Machine-learning estimates (not simulated directly):

compound, functional, remark, gravimetric density [g cm⁻³]
amorphous gallium tantalum oxide (Ta/(Ga+Ta) = 0.49), ML-r2SCAN+rVV10, a learned potential made the glass, 6.49
"Fe-Nb-Zr amorphous alloy (16 at.% Nb and 10 at.% Zr, balance Fe)", ML-DFT (r2SCAN), a learned potential made the glass, 7.79
"a-Sb-S-C-Te (27 at.% S, 22 at.% C and 16 at.% Te, balance Sb)", ML-r2SCAN+rVV10, a learned potential made the glass, 4.72
"W-B-Ni amorphous alloy (39 at.% B and 7 at.% Ni, balance W)", ML-DFT (r2SCAN), a learned potential made the glass, 15.30
amorphous In42Sb24Te34, ML-r2SCAN+rVV10, a learned potential made the glass, 6.11
amorphous Si88N12 oxynitride with 48% N, ML-r2SCAN+rVV10, a learned potential made the glass, 2.90
amorphous Hf74Zr14Ti12 oxide, ML-r2SCAN+rVV10, a learned potential made the glass, 8.35
"amorphous strontium lead aluminum oxide (Pb/(Sr+Pb+Al) = 0.29, Al/(Sr+Pb+Al) = 0.17)", ML-r2SCAN+rVV10, a learned potential made the glass, 5.66
amorphous Zr58B34W8, ML-DFT (r2SCAN), a learned potential made the glass, 7.08
amorphous Pb64Ta36 oxide, ML-r2SCAN+rVV10, a learned potential made the glass, 8.24
"amorphous aluminum lanthanum tantalum oxide (La/(Al+La+Ta) = 0.37, Ta/(Al+La+Ta) = 0.05)", ML-r2SCAN+rVV10, a learned potential made the glass, 4.86
"amorphous silicon zinc boron oxide (Zn/(Si+Zn+B) = 0.42, B/(Si+Zn+B) = 0.12)", ML-r2SCAN+rVV10, a learned potential made the glass, 3.34
amorphous zinc magnesium titanium oxide (Zn0.82Mg0.12Ti0.06O1.06), ML-r2SCAN+rVV10, a learned potential made the glass, 5.13
amorphous sodium germanium oxide (Ge/(Na+Ge) = 0.46), ML-r2SCAN+rVV10, a learned potential made the glass, 3.59
amorphous Si68Fe26Zn6 oxynitride with 50% N, ML-r2SCAN+rVV10, a learned potential made the glass, 3.39
"a-Se-Te-Si-Mg (29 at.% Te, 16 at.% Si and 5 at.% Mg, balance Se)", ML-r2SCAN+rVV10, a learned potential made the glass, 4.28
"amorphous zirconium titanium tantalum oxide (Ti/(Zr+Ti+Ta) = 0.32, Ta/(Zr+Ti+Ta) = 0.17)", ML-r2SCAN+rVV10, a learned potential made the glass, 5.57
"amorphous zirconium tantalum silicon oxide (Ta/(Zr+Ta+Si) = 0.33, Si/(Zr+Ta+Si) = 0.23)", ML-r2SCAN+rVV10, a learned potential made the glass, 5.56
"Ni-Zr-Co amorphous alloy (16 at.% Zr and 5 at.% Co, balance Ni)", ML-DFT (r2SCAN), a learned potential made the glass, 8.63
"a-Te-As-Si (28 at.% As and 3 at.% Si, balance Te)", ML-r2SCAN+rVV10, a learned potential made the glass, 5.39
amorphous W51Zr49, ML-DFT (r2SCAN), a learned potential made the glass, 11.77
amorphous gallium hafnium oxide (Ga0.84Hf0.16O1.58), ML-r2SCAN+rVV10, a learned potential made the glass, 6.04
"a-LaAlSiON (29.1 at.% La, 8.8 at.% Al, 6.2 at.% Si, 29.1 at.% O and 26.8 at.% N)", ML-r2SCAN+rVV10, a learned potential made the glass, 5.53
"a-AlSiTiON (15.5 at.% Al, 13.6 at.% Si, 9.7 at.% Ti, 44.1 at.% O and 17.1 at.% N)", ML-r2SCAN+rVV10, a learned potential made the glass, 3.18
"amorphous boron magnesium potassium oxide (Mg/(B+Mg+K) = 0.33, K/(B+Mg+K) = 0.07)", ML-r2SCAN+rVV10, a learned potential made the glass, 2.35
"Fe-Zr-Si amorphous alloy (10 at.% Zr and 9 at.% Si, balance Fe)", ML-DFT (r2SCAN), a learned potential made the glass, 7.26
"Co-P-Sc amorphous alloy (18 at.% P and 18 at.% Sc, balance Co)", ML-DFT (r2SCAN), a learned potential made the glass, 6.67
amorphous niobium zirconium oxide (Nb0.86Zr0.14O2.43), ML-r2SCAN+rVV10, a learned potential made the glass, 4.35
"amorphous phosphorus tungsten zinc oxide (W/(P+W+Zn) = 0.3, Zn/(P+W+Zn) = 0.16)", ML-r2SCAN+rVV10, a learned potential made the glass, 4.01
"a-Ga-Sb-S-As (13 at.% Sb, 12 at.% S and 5 at.% As, balance Ga)", ML-r2SCAN+rVV10, a learned potential made the glass, 5.27
"a-YBSrAlON (27.6 at.% Y, 7 at.% B, 7 at.% Sr, 5.1 at.% Al, 26.6 at.% O and 26.6 at.% N)", ML-r2SCAN+rVV10, a learned potential made the glass, 4.55
amorphous Al89Mg11 oxynitride with 44% N, ML-r2SCAN+rVV10, a learned potential made the glass, 3.03